A fitted model's guesses for materials that may not exist (not calculations):

With ML-r²SCAN, we obtain for SrV6Zn2CdO19 (P-3, trigonal) a slope of E_g versus pressure of -4 meV/GPa.
With ML-r2SCAN+SOC, we obtain for Ag2Sb2P5 (P-1) a conduction-band spin splitting of 0.0 meV.
With ML-r2SCAN shifted to the HSE06 gap, we obtain for NbO(PO4) (C2/m, monoclinic) a predicted excess of the optical onset over the energy gap of 0.226 eV.
With ML-r2SCAN+U, we obtain for MgCrO4 (Cmcm, orthorhombic) a m*_h,∥c of 3.2 m_e.
Calculations on CaSb3F15 (P212121, orthorhombic) with ML-r²SCAN yield a F_vib including zero-point energy at 1000 K of -308 meV/atom.
With ML-r²SCAN, we obtain for Sr2NiGa3 (Pmm2, orthorhombic) an interband contribution to ε_2 at 3 eV of 6.70.
With ML-r²SCAN, we obtain for Nb7V7B2Pt3Rh8 (Amm2, orthorhombic) a predicted band gap in the presence of spin-orbit coupling of 0.00 eV.
Calculations on Ir2ZnSn2 (P-4c2, tetragonal) with ML-r²SCAN yield an interband contribution to ε_2 at 1 eV of 23.4.
With ML-r²SCAN, we obtain for a Cs3LiP2O7(110) slab (C2221, orthorhombic) a predicted surface gap of 4.48 eV.
Calculations on Mg2InSbTe2 (Cm) with ML-r2SCAN+rVV10 yield an elastic constant C11 of 61 GPa.
With ML-r2SCAN shifted to the HSE06 gap, we obtain for Y2RhSbO7 (Imma, orthorhombic) an optical anisotropy Δn in the long-wavelength limit of 0.054.
With ML-r2SCAN+rVV10, we obtain for HfCoBi2 (P21/m, monoclinic) a N(E_F) of 0.473 per eV per atom.